MgNbMoZn in P4mm
functional: ML-r2SCAN meta-GGA
maximum ρλ over the transport axes: 20.8 ×10⁻¹⁶ Ω m²